RbCeCdSe₃ (Cmcm)
functional: ML-r²SCAN+rVV10
modulus of rigidity (G): 14.6 GPa

ML Bi₂Te₃/TiSe₂ interface
functional: ML-r²SCAN+rVV10
unrelaxed work of separation W_sep: 0.25 J m⁻²

a-Al₂O₃ covered by Ru₃Pt, interfacial oxygen 7 nm⁻²
functional: ML-DFT-r2SCAN
remark: a learned potential made the glass
unrelaxed work of separation: 1.52 J m⁻²

amorphous Zr84Sr16 oxide
functional: ML-r²SCAN+rVV10
remark: a learned potential made the glass
modulus of elasticity: 119 GPa

interface of Sr₀.₅Ca₀.₅Zr₀.₅Ti₀.₅O₃ with KTaO₃, strained to BaTiO₃ (001)
functional: an ML model of a dielectric-dependent hybrid + SOC
remark: this method failed a lab check
conduction band offset ΔEc (positive if lower in Sr₀.₅Ca₀.₅Zr₀.₅Ti₀.₅O₃): -0.81 eV

MgInAsN₄ (Imma)
functional: ML-r²SCAN+U
modulus of rigidity (G): 95 GPa

MgNbPd₆ (Fm-3m)
functional: ML-DFT-HSE06
estimated band gap: 0.00 eV

Cs₂SnN₂ (P-1)
functional: ML-r²SCAN+rVV10
ΔEf: -0.15 eV/atom

Pt₂Te₃ on a Si(111) substrate
functional: ML-DFT-r2SCAN
interface energy per unit area: -0.10 J m⁻²

K₂LiNbS₄(001) surface (Fddd)
functional: ML-DFT-r2SCAN
ionization potential: 5.39 eV

amorphous Al₂O₃-Bi₂O₃ (molar ratio 59:41)
functional: ML-r²SCAN+rVV10
remark: a learned potential made the glass
mass density ρm: 6.01 g/cm³

Nb(110)–C40-structured VSi₂(0001) interface
functional: ML-r²SCAN+rVV10
remark: this method failed a lab check
interface separation energy: 4.61 J m⁻²

orthorhombic Pd₃B(001) contact to cubic Dy₂O₃(110)
functional: ML-r²SCAN+rVV10 with HSE06 band edges
remark: this method failed a lab check; 4f levels left out
n-type SBH: 2.41 eV

aluminum monotelluride (C2/m), titanium at an interstitial site
functional: an ML model of the study of a defect (r²SCAN+rVV10, against HSE06's band edges)
remark: further charges may be stable
defect formation energy E_f (EF at midgap, most favorable chemical potentials): 2.11 eV

Mg₄NiZn(110) surface (P-43n)
functional: ML-DFT-PBEsol
surface formation energy: 0.98 J m⁻²

amorphous Al50Si31Y19 oxynitride with 25% N
functional: an ML model of a learned potential
ρ_mass: 3.38 g/cm³

LiW₂O₄ (Pmmn)
functional: ML-r²SCAN, quasi-harmonic to first order
average linear CTE at room temperature (r2SCAN): 7.6 ppm/°C

amorphous SiO₂/HfO₂ with a mixed-oxide dipole layer (50% V, 50% Zr)
functional: ML-DFT-r2SCAN
remark: a learned potential made the glass; this method failed a lab check; the HfO2 is largely crystalline
gate threshold voltage shift: -0.164 V

Si0.53125Ge0.46875/Si0.75Ge0.25 on Si0.59375Ge0.40625(110)
functional: ML-HSE06 + SOC
remark: this method failed a lab check
valence band offset ΔEv (positive if lower in Si₀.₇₅Ge₀.₂₅): 0.18 eV

KDySe₂ (R-3m), dysprosium-site titanium
functional: ML-DD-RSH-CAM
remark: further charges may be stable; 4f levels left out
(1+/0) level relative to the valence band maximum: 1.11 eV

Sr₃B₂S₆ (C2/m)
functional: ML-r²SCAN+rVV10, quasi-harmonic to first order
average linear CTE at room temperature (r2SCAN): 15.9 ppm/°C

interface of InAlAs (In content 43.75%) with Hg₀.₁₈₇₅Cd₀.₈₁₂₅S₀.₆₈₇₅Se₀.₃₁₂₅, strained to GaAs (001)
functional: ML-HSE06 + SOC
remark: this method failed a lab check
conduction band offset ΔEc (positive if lower in In₀.₄₃₇₅Al₀.₅₆₂₅As): -1.05 eV

2L-MoZnTeO₆
functional: ML-r²SCAN+rVV10
remark: this method failed a lab check
separation energy per unit area: 0.539 J m⁻²

amorphous Ni60Ir15P14Ta11
functional: ML-DFT-r2SCAN
remark: a learned potential made the glass
mass density ρm: 12.14 g/cm³

C9H4N2Au4Sn (P21/c)
functional: ML-r²SCAN+rVV10
ΔEf: 0.15 eV/atom

amorphous Fe75B17Ta8
functional: ML-DFT-r2SCAN
remark: a learned potential made the glass; the modulus is about 15% above a fully relaxed glass's
modulus of elasticity: 168 GPa

NaLi2NbSi4O12 (C2)
functional: ML-DFT-r2SCAN
remark: without LO-TO splitting
highest optical phonon frequency at Γ: 1116 1/cm

Pt(111)–wurtzite-structured BeO(10−10) interface
functional: ML-r²SCAN+rVV10 with HSE06 band edges
n-type SBH: 6.16 eV

interface of Si₀.₅₆₂₅Ge₀.₄₀₆₂₅Sn₀.₀₃₁₂₅ with Al₀.₆₂₅Ga₀.₃₇₅As₀.₄₃₇₅P₀.₅₆₂₅, strained to Si (110)
functional: ML-HSE06 + SOC
remark: this method failed a lab check
valence band offset ΔEv (positive if lower in Al₀.₆₂₅Ga₀.₃₇₅As₀.₄₃₇₅P₀.₅₆₂₅): 0.79 eV

amorphous SiO₂–SrO–GeO₂ (73 mol% SiO₂, 22 mol% SrO, 5 mol% GeO₂)
functional: ML-r²SCAN+rVV10
remark: a learned potential made the glass
mass density ρm: 2.92 g/cm³

Na5AlO4 (P21/m)
functional: ML-DFT-r2SCAN
bulk modulus K: 59 GPa

Ca₁₀In₆Ga₅Ge₄ (Cm)
functional: ML-DFT-r2SCAN
modulus of rigidity (G): 32.7 GPa